Approximate values from a learned model for real and hypothetical materials (not simulated directly).

formula  method  remark  work of separation [J/m²]
MnP-structured NiSi(111) covered by Ni(111)  ML-r2SCAN+rVV10  this method failed a lab check  3.93